Estimated by a model fitted to DFT

We ran ML-predicted HSE06 on a nearest-neighbor pair of antimony in place of one silicon atom and substitutional carbon on the silicon sublattice in α-quartz SiO2 (remark: shallow levels aren't counted) and found that its transition level below conduction band (-1/-2) is 0.27 eV. We ran ML-estimated HSE06 on Zn substituting for La beside a P atom occupying a La site in hexagonal La2O3 [P-3m1] (remark: shallow levels aren't counted) and found that its charge transition level (+3/+2) below the conduction band minimum is 4.62 eV. We ran ML-HSE06 on O at a site normally held by F and the Hf-on-Ca substitution on neighbouring sites in CaF2 [Fm-3m] (remark: shallow levels aren't counted) and found that its transition level below conduction band (+1/0) is 1.32 eV. When sulfur on the oxygen site beside beryllium substituting for aluminum in corundum (Al2O3) is calculated with estimated HSE06 (remark: shallow levels aren't counted), the transition level below conduction band (0/-1) is 5.68 eV. We ran ML-estimated HSE06 on a complex of a single Ag atom replacing Hf and the F_O substitutional defect at nearest-neighbour separation in monoclinic HfO2 (remark: shallow levels aren't counted) and found that its ε(-1/-2) measured down from the conduction band edge is 3.9 eV. When N on O's site next to Sb on Mg's site in MgO [Fm-3m] is calculated with ML-estimated HSE06 (remark: shallow levels aren't counted), the +2/+1 transition level relative to the CBM (downward) is 2.92 eV. We ran surrogate HSE06 on the Cl_O-V_O pair in bixbyite In2O3 (remark: shallow levels aren't counted) and found that its ε(+2/+1) measured down from the conduction band edge is 0.18 eV. We ran ML-HSE06 on Au on Si's site next to Pt on Si's site in diamond cubic Si [Fd-3m] (remark: shallow levels aren't counted) and found that its distance of the 0/-1 level below the conduction band is 0.57 eV. When the Cr_i-Na_i complex in Hf0.5Zr0.5O2 in hafnia's polar orthorhombic form, with Hf and Zr in alternate (001) planes is calculated with ML-predicted HSE06 (remark: shallow levels aren't counted), the depth of the -1/-3 level below the CBM is 0.02 eV. When a complex of one Y atom in place of a host Mo atom and a single Na atom replacing Mo at nearest-neighbour separation in 2H-MoS2 [P63/mmc] is calculated with ML-HSE06 (remark: shallow levels aren't counted), the energy of the -1/-2 transition below the conduction band bottom is 1.06 eV. We ran surrogate HSE06 on Ga on O's site next to interstitial Ni in cubic Y2O3 [Ia-3] (remark: shallow levels aren't counted) and found that its +1/0 level below the conduction band minimum is 2.43 eV. When a complex of B in place of one C atom and a Mn interstitial in 4H-SiC is calculated with estimated HSE06 (remark: shallow levels aren't counted), the E_C − ε(0/-1) is 0.28 eV.